Approximate values from a learned model for possibly hypothetical materials:

1. ordered NiBr0.5Cl1.5 [Aem2], V_Br migration, ion charge: -1, path: the easiest: ML-HSE06 on a learned potential's paths migration energy ΔEm 1.2 eV
2. Mo with Sn in solid solution (800 K): ML-r²SCAN ΔG_seg (bulk → GB) -0.9 eV
3. Ta6Nb6FeCo2Ni3 [P63/mmc]: ML-r²SCAN shear modulus G 97 GPa
4. Hf3BaN4 [P63/mmc], (10-12) face: ML-r²SCAN surface energy σ 1.3 J m-2
5. Be2HgO3 [R-3m], V_O defect: ML-r2SCAN with HSE06 band edges (remark: further charges may be stable) charge-state transition level (+/0) referenced to the VBM 1.6 eV
6. amorphous SiO2/HfO2 with an oxide layer of 75% Ti and 25% Dy: ML-r²SCAN (remark: a learned potential made the glass; this method failed a lab check; the HfO2 is largely crystalline) threshold voltage shift ΔVth -0.12 V
7. D03-ordered triiron aluminide (100) on a tetragonal copper aluminum diselenide (101) substrate: ML-r2SCAN+rVV10 (remark: this method failed a lab check) interface separation energy 1.8 J m-2
8. MgSnN2 [I-42d], Cr on Sn's site: ML-DD-RSH-CAM (remark: further charges may be stable) charge-state transition level (0/-) referenced to the VBM 2.3 eV